Machine-learning estimates, not calculations

| crystal | theory | remark | work of separation [J/m²] |
|---|---|---|---|
| P4/mmm NbRu(101) grown on P4_2/mnm IrO2(100) | surrogate r2SCAN+rVV10 | - | 4.89 |
| R-3m B6P(0001) on R-3m B6As(0001) | surrogate r2SCAN+rVV10 | - | 5.75 |
| Im-3m K(110) grown on P-3m1 MgAl2C2(0001) | surrogate r2SCAN+rVV10 | this method failed a lab check: work of separation | 0.3 |
| Im-3m Mo(110) grown on R-3 CaPtF6(01-12) | surrogate r2SCAN+rVV10 | this method failed a lab check: work of separation | 2.93 |
| Pm-3m VRh3(110) grown on Fd-3m La2Zr2O7(110) | surrogate r2SCAN+rVV10 | this method failed a lab check: work of separation | 1.66 |
| Sc(0001)–CaSnO3(001) interface | surrogate r2SCAN+rVV10 | this method failed a lab check: a work of adhesion's change between two substrates | 5.09 |
| Fm-3m LaS(100) on P4/nmm AgLaOS(102) | surrogate r2SCAN+rVV10 | this method failed a lab check: work of separation | 1.36 |
| Fddd Sc2Te3(001) grown on Cmc2_1 Sr2Nb2O7(010) | surrogate r2SCAN+rVV10 | - | 0.76 |